# Predictions of a model fitted to DFT (not simulated directly)

According to ML-r²SCAN+rVV10, the ML GeSe/CoSi2(111) interface has a unrelaxed work of separation of 1.22 J/m².
At the ML-r²SCAN+rVV10 level, TiO2–ZrO2–Nb2O5–Al2O3 glass (61.1 mol% TiO2, 27.8 mol% ZrO2, 5.6 mol% Nb2O5, 5.6 mol% Al2O3) (remark: a learned potential made the glass) shows a density of 4.40 g/cm³.
According to an ML model of the study of adsorption in HSE06+D4 (starting from r²SCAN's structures), the Ca2Ge3O8 (10-10) surface [P63mc] has an adsorption energy of H by HSE06+D4 of 0.25 eV.
According to ML-r²SCAN, IrPd3Zn4 [Fmm2] has a bulk modulus of 172 GPa.
According to ML-r²SCAN, Hf4TiW5 [I4/mmm] has an energy of formation of 0.07 eV per atom.
According to ML-r²SCAN, AlBa3Nb2O9 [P-3m1] has a plasma frequency of 2.17 eV.
According to ML-r²SCAN+rVV10, 2L-NbMoS4 (remark: this method failed a lab check) has a work of separation of 0.379 J/m².
At the ML-r²SCAN+rVV10 level, K(110)/Ti2N(101) (anti-rutile type) (remark: this method failed a lab check) shows a work of separation of 0.83 J/m².
At the ML model of a dielectric-dependent hybrid + SOC level, the BaTiO3/LaScO3 heterojunction, strained to SrSnO3 (001) (remark: this method failed a lab check) shows a hole barrier from the first layer into the second of 0.33 eV.
According to ML-HSE06, Cl10ORe2Sc3 [P3112] has an estimated band gap of 1.66 eV.
According to ML-HSE06, InZr2(SbO4)3 [R-3c] has an electronic permittivity of 3.60.
According to ML-r²SCAN, ClI6Li3Re [P212121] has a bulk modulus of 11.3 GPa.
At the ML-r²SCAN+rVV10 level, a neutral Ga vacancy in Y3GaS6 [R3] (Ga-rich) shows a defect formation energy of 4.39 eV.
According to ML-r²SCAN, FeNi3Si2 [P21/c] has a resistivity at 300 K of 45.1 μΩ cm.
According to ML-r²SCAN with HSE06's shift, SiO2–Bi2O3 glass (79.5 mol% SiO2, 20.5 mol% Bi2O3) (remark: a learned potential made the glass; this method failed a lab check) has an estimated Tauc gap of 4.44 eV.
At the ML-HSE06 level, NiO4Se [P-1] shows an electronic permittivity of 3.27.
According to ML-r²SCAN, Mn6NiPdN2 [P-421m] has a bulk modulus of 136 GPa.
At the ML-r²SCAN level, Li18Mg2CdBr16Cl8 [Fm-3m] shows a mean electron mass of 0.55 electron masses.
According to ML-HSE06 + SOC, the In0.5Ga0.5Sb/In0.625Ga0.375As0.625Sb0.375 heterojunction, strained to InSb (001) (remark: this method failed a lab check) has a hole barrier from the first layer into the second of 0.03 eV.
According to ML-r²SCAN, the (110) surface of Li4Ra3O5 [C2] has a surface energy of 0.58 J/m².
According to ML-r²SCAN, non-crystalline Co51Fe36Y13 (at.%) (remark: a learned potential made the glass) has a formation energy of 0.03 eV/atom.
At the ML-r²SCAN+rVV10 level, Ge10Si35Se55 glass (at.%) (remark: a learned potential made the glass) shows a Young's modulus of 22.9 GPa.
At the ML-HSE06 + SOC level, the GaP0.75Sb0.25/Hg0.4375Zn0.5625S0.4375Se0.4375Te0.125 heterojunction, strained to GaAs (001) (remark: this method failed a lab check) shows a hole barrier from the first layer into the second of 0.49 eV.
At the ML-GGA-PBEsol level, Ag4Ca3IrSr5 [P-62m] shows an energy of formation of -0.19 eV per atom.
According to ML-r²SCAN+rVV10, SnBiSe [P3m1] has a shear modulus of 17.4 GPa.
At the ML-r²SCAN level, the AlMoO3 (11-20) surface [R3c] shows a surface energy of 1.93 J/m².
At the ML-HSE06 level, As2P [P1] shows an electronic permittivity of 11.0.
According to ML-r²SCAN, Ru3W [P63/mmc] has a shear modulus of 169 GPa.
At the ML-r²SCAN+rVV10 with HSE06 band edges level, a sulfur monovacancy in As2Ge2S [P42mc] (remark: further charges may be stable) shows a transition level above valence band (0/-1) of 0.89 eV.
At the ML-r²SCAN level, non-crystalline Mo60Hf5B35 (at.%) (remark: a learned potential made the glass) shows a formation energy of -0.08 eV/atom.
At the ML-r²SCAN with HSE06 band edges level, a magnesium dopant on a zinc site in wurtzite-stannite Cu2S4SiZn (remark: further charges may be stable) shows a transition level above valence band (0/-1) of 2.61 eV.
At the ML-r²SCAN level, Pd at infinite dilution in fcc Mg shows a heat of solution from its element of -1.32 eV.